Estimates, from a fitted model

Columns: ML-estimated melting point [kelvins]; ML-estimated Young's modulus [GPa]; ML-estimated thermal conductivity [W/(m K)]; ML-estimated formation enthalpy [eV/atom]
Li₂CdGeTe₄ 880 28.7 1.65 -0.57
HSeCN 370 13.5 2.91 0.26
Ir2Se7Tb2 1600 103 2.35 -1.12
CaBe₂Te₃ 1500 64 3.06 -0.87
AuSe₁.₁₉Te₀.₈₁ 850 46.7 1.12 -0.06
NiPt2N 1400 181 18.7 0.10
CuSb(TaSe₃)₂ 1300 60 1.38 -0.64
FeSeF₇ 470 28.1 1.68 -1.99
Ag2HgSnS4 1100 39.6 0.72 -0.30
Li2CuSn3S8 1000 64 1.36 -0.74
AlGaFeTe4 1100 48.8 2.03 -0.44
Lu₂Se₃ (lutetium sesquiselenide) 2000 74 3.08 -2.02
ordered Si₀.₈₇₅Ge₀.₁₂₅Ni 1200 200 49.4 -0.43
RbFeBr₄ 630 13.6 1.00 -1.17
Ti₀.₆Mn₂.₄ 1500 191 9.1 -0.19
CaP 1700 83 3.99 -1.23
YbNb2 1600 77 14.8 -0.03
RbSm₂AgS₄ 1500 67 1.27 -1.82
LuTe₂ 1600 75 18.9 -1.20
Y₇Re₃ 1500 82 2.97 -0.12
SrPt 1700 70 38.4 -0.76
Mg3Mn2Si18 1200 169 5.5 -0.08
CsBi(SeO3)2 950 38.1 0.80 -1.25
Ca₇Sn₁₃Pd₄ 1100 66 13.1 -0.69
orthorhombic Cs₂ZrAg₂O₄ (C222, orthorhombic) 1200 42.5 0.79 -1.82
NiSb₃ 950 105 21.3 -0.17
Rb₂HgBr₃Cl 640 12.8 0.449 -1.49
Mn₃Ga₂Se₂ 1100 72 3.12 -0.50
Y₁₇Mn₄Ge₁₃ 2000 130 2.76 -0.90
Ho26Fe8C9 1500 107 2.08 -0.37
SiPtC 1600 253 27.6 -0.18
TlCoBr₃ 700 21.9 0.66 -0.81